formula  symmetry  case  method  remark  (+1/0) donor level above the valence band [eV]
Si  P63/mmc  interstitial H  ML-DD-RSH-CAM  further charges may be stable  0.5
BeS4Sc2  No. 227  zirconium substituting for scandium  ML-DD-RSH-CAM  further charges may be stable  1.9
C6O3N6  P212121  O vacancy  ML-DD-RSH-CAM  further charges may be stable  1.8
Ge2Mo3O8  P63mc  Sm on Ge's site  ML-r²SCAN with HSE06 band edges  further charges may be stable; 4f levels left out  1.5